Predictions of a model fitted to DFT for real and hypothetical materials (not first-principles results).

monolayer SnSe2 on Ga(010)
functional: ML-r2SCAN+rVV10 with HSE06 band edges
remark: this method failed a lab check
electron barrier: 0.37 eV

monolayer molybdenum diselenide/nickel(100) interface
functional: ML-r2SCAN+rVV10 with HSE06 band edges
remark: this method failed a lab check
electron barrier: 0.83 eV

monolayer α-In₂Se₃ (tetrahedral indium down)/iridium ditelluride interface
functional: ML-r2SCAN+rVV10 with HSE06 band edges
remark: this method failed a lab check
electron barrier: 0.96 eV

monolayer bismuth oxybromide/iridium ditelluride interface
functional: ML-r2SCAN+rVV10 with HSE06 band edges
remark: this method failed a lab check
electron barrier: 0.17 eV

monolayer phosphorene/molybdenum(110) interface
functional: ML-r2SCAN+rVV10 with HSE06 band edges
remark: this method failed a lab check
electron barrier: 0.61 eV

monolayer bismuth selenide/cadmium(101̄0) interface
functional: ML-r2SCAN+rVV10 with HSE06 band edges
remark: this method failed a lab check
electron barrier: -0.84 eV

monolayer zirconium disulfide/niobium diselenide interface
functional: ML-r2SCAN+rVV10 with HSE06 band edges
remark: this method failed a lab check
electron barrier: 0.69 eV

monolayer gallium selenide/silver(111) interface
functional: ML-r2SCAN+rVV10 with HSE06 band edges
remark: this method failed a lab check
electron barrier: 0.59 eV

monolayer α-In2Se3 (tetrahedral In down) on ZrN(100)
functional: ML-r2SCAN+rVV10 with HSE06 band edges
remark: this method failed a lab check
electron barrier: -0.02 eV

monolayer MoSSe (S side down)/titanium diselenide interface
functional: ML-r2SCAN+rVV10 with HSE06 band edges
remark: this method failed a lab check
electron barrier: 1.03 eV

monolayer indium monoselenide/platinum(110) interface
functional: ML-r2SCAN+rVV10 with HSE06 band edges
remark: this method failed a lab check
electron barrier: 0.59 eV

monolayer zirconium trisulfide/gold(111) interface
functional: ML-r2SCAN+rVV10 with HSE06 band edges
remark: this method failed a lab check
electron barrier: 0.16 eV

monolayer zirconium disulfide/palladium(100) interface
functional: ML-r2SCAN+rVV10 with HSE06 band edges
remark: this method failed a lab check
electron barrier: 0.63 eV

monolayer molybdenum diselenide/yttrium(0001) interface
functional: ML-r2SCAN+rVV10 with HSE06 band edges
remark: this method failed a lab check
electron barrier: 0.71 eV

monolayer hafnium diselenide/zirconium carbide (100) interface
functional: ML-r2SCAN+rVV10 with HSE06 band edges
remark: this method failed a lab check
electron barrier: 0.17 eV

monolayer PdSe2 on Ir(111)
functional: ML-r2SCAN+rVV10 with HSE06 band edges
remark: this method failed a lab check
electron barrier: 1.06 eV

monolayer zirconium diselenide/hafnium ditelluride interface
functional: ML-r2SCAN+rVV10 with HSE06 band edges
remark: this method failed a lab check
electron barrier: 0.23 eV

monolayer titanium trisulfide/tantalum diselenide interface
functional: ML-r2SCAN+rVV10 with HSE06 band edges
remark: this method failed a lab check
electron barrier: 0.79 eV

monolayer α-In₂Se₃ (octahedral indium down)/palladium(111) interface
functional: ML-r2SCAN+rVV10 with HSE06 band edges
remark: this method failed a lab check
electron barrier: -0.20 eV

monolayer gallium telluride/Td-MoTe₂ interface
functional: ML-r2SCAN+rVV10 with HSE06 band edges
remark: this method failed a lab check
electron barrier: 1.21 eV

monolayer bismuth oxyiodide/cobalt disilicide (110) interface
functional: ML-r2SCAN+rVV10 with HSE06 band edges
remark: this method failed a lab check
electron barrier: -0.26 eV

monolayer tin disulfide/chromium(110) interface
functional: ML-r2SCAN+rVV10 with HSE06 band edges
remark: this method failed a lab check
electron barrier: 0.99 eV

monolayer BiOBr on Hf(0001)
functional: ML-r2SCAN+rVV10 with HSE06 band edges
remark: this method failed a lab check
electron barrier: -0.69 eV

monolayer α-In₂Se₃ (octahedral indium down)/zinc(0001) interface
functional: ML-r2SCAN+rVV10 with HSE06 band edges
remark: this method failed a lab check
electron barrier: -0.52 eV

monolayer HfSe2 on AuIn2(111)
functional: ML-r2SCAN+rVV10 with HSE06 band edges
remark: this method failed a lab check
electron barrier: 0.21 eV

monolayer tin monosulfide/rhodium ditelluride interface
functional: ML-r2SCAN+rVV10 with HSE06 band edges
remark: this method failed a lab check
electron barrier: 1.53 eV

monolayer zirconium nitride chloride/cobalt(101̄0) interface
functional: ML-r2SCAN+rVV10 with HSE06 band edges
remark: this method failed a lab check
electron barrier: 0.12 eV

monolayer Bi2Se3 on CoSi2(111)
functional: ML-r2SCAN+rVV10 with HSE06 band edges
remark: this method failed a lab check
electron barrier: -0.55 eV

monolayer MoSSe (S side down)/zirconium silicon selenide interface
functional: ML-r2SCAN+rVV10 with HSE06 band edges
remark: this method failed a lab check
electron barrier: 0.64 eV

monolayer GaTe on Rh(111)
functional: ML-r2SCAN+rVV10 with HSE06 band edges
remark: this method failed a lab check
electron barrier: 0.87 eV

monolayer phosphorene/Ta₂Se interface
functional: ML-r2SCAN+rVV10 with HSE06 band edges
remark: this method failed a lab check
electron barrier: 0.31 eV

monolayer BiOBr on Sn(101)
functional: ML-r2SCAN+rVV10 with HSE06 band edges
remark: this method failed a lab check
electron barrier: -0.35 eV